Values estimated by a neural network for known or invented materials:

[ML-r2SCAN with HSE06 band edges] PRhSb (P21/c), substitutional C on the P site (remark: further charges may be stable): (1−/0) charge transition level above the VBM = 0.00 eV
[ML-DD-RSH-CAM] AgMgO4V (Pnma), substitutional N on the O site (remark: further charges may be stable): (1−/0) charge transition level above the VBM = 1.97 eV
[ML-DD-RSH-CAM] O3W (R-3c), O vacancy (remark: further charges may be stable): (1−/0) charge transition level above the VBM = 3.03 eV
[ML-r2SCAN with HSE06 band edges] Al2CaO4 (P21/c), substitutional N on the O site (remark: further charges may be stable): (1−/0) charge transition level above the VBM = 3.12 eV